crystal; theory; remark; electron barrier [eV]
AlGaAs2(112) [zincblende (110)] covered by Y2C(10-14); ML-r2SCAN+rVV10 with HSE06 band edges; this method failed a lab check; 0.69
Fm-3m Pd(100) on Fm-3m YN(100); ML-r2SCAN+rVV10 with HSE06 band edges; this method failed a lab check; 0.21